Neither calculated nor measured, every value below is a machine-learned model's estimate of what the named method would find. Some random noise has been added.

If ML-estimated r²SCAN+rVV10 is used for the Ga(010)/MgF2(100) junction incorporating carbon at 1.09 monolayer coverage (remark: this method failed a lab check: a work of adhesion's change between two substrates), the resulting work of adhesion (energy per area to part the interface into relaxed surfaces, leaving the impurity where the energy is lower) is 0.33 J m⁻².
For reference, the ML-estimated r²SCAN+rVV10 relaxed work of separation (cost per unit area of detaching the film, with the impurity on the more favourable face) for an overlayer of K(110) on MoC(10-11) with an amount of carbon equivalent to 2.17 ML at the buried interface (remark: this method has passed no lab check, and failed one on pairs that react) is 1.3 J m⁻².
For Sn(100) in contact with V-terminated SrVO3(001) across an interface containing 2.7 atoms of nitrogen per square nanometre (remark: this method has passed no lab check, and failed one on pairs that react), the relaxed work of separation at the ML-estimated r²SCAN+rVV10 level of theory is 1.2 J m⁻².
Q: What is the ML-estimated r²SCAN+rVV10 work of separation after relaxation for TiN(001) on NbB(010) with sulfur at a dose of 9.6e14 cm^-2 where the two meet (remark: this method has passed no lab check, and failed one on pairs that react)? A: 1.3 J m⁻².
The work of separation (relaxed separated slabs minus the joined interface, per unit area, with the impurity on its preferred side) that ML-estimated r²SCAN+rVV10 assigns to Pt(111) on baddeleyite-structured HfO2(001) with a sheet density of 4.7e14 carbon atoms per cm² where the two meet (remark: this method failed a lab check: a work of adhesion's change between two substrates) is 1.1 J m⁻².
Property: impurity-modified work of separation; system: Cu(111) deposited over a sheet density of 1.3e15 oxygen atoms per cm² on Li2SiO3(100) (remark: this method failed a lab check: a work of adhesion's change between two substrates); ML-estimated r²SCAN+rVV10 value: 0.85 J m⁻².
Within the ML-estimated r²SCAN+rVV10 approximation, the relaxed separation work (lower of the values for leaving the impurity on the film or on the substrate) for the Fe(110)-on-Pd-terminated PdCoO2(0001) interface carrying hydrogen at an areal density of 4.4 nm^-2 (remark: this method has passed no lab check, and failed one on pairs that react) takes the value 4.88 J m⁻².
For Ca(111) on TiN(110) with 3.0e14 atoms/cm² of boron between them (remark: this method has passed no lab check, and failed one on pairs that react), we find the ML-estimated r²SCAN+rVV10 interfacial work of separation to be about 2.4 J m⁻².
System: an overlayer of CuPd(110) on IrO2(100) with 8.3 sulfur atoms per square nanometre at the buried interface (remark: this method has passed no lab check, and failed one on pairs that react); functional: ML-estimated r²SCAN+rVV10; relaxed work of adhesion: 1.54 J m⁻².
We consider Bi(0001)/LaScO3(010) with an amount of chlorine equivalent to 1.43 ML between film and substrate (remark: this method failed a lab check: a work of adhesion's change between two substrates), for which the ML-estimated r²SCAN+rVV10 film-substrate work of separation (including relaxation, with the impurity remaining on the surface where it is more stable) is 1.6 J m⁻².
For the interface between Mo(110) and polar orthorhombic hafnia-structured HfO2(100) containing an amount of sulfur equivalent to 0.86 ML (remark: not checked against measurements), ML-estimated r²SCAN gives the interfacial work of separation (both surfaces relaxed, impurity retained by the one that binds it more strongly) as 0.0 J m⁻².
If you need the work of separation for TiN(001) deposited over 0.11 ML of boron on WC-terminated W2C(110) (remark: this method has passed no lab check, and failed one on pairs that react), ML-estimated r²SCAN+rVV10 gives 2.5 J m⁻².
For the interface between Cu(111) and LaGaO3(100) containing an amount of aluminum equivalent to 0.41 ML (remark: not checked against measurements), the relaxed work of separation (cost per unit area of detaching the film, with the impurity on the more favourable face) at the ML-estimated r²SCAN level of theory is about 1.73 J m⁻².
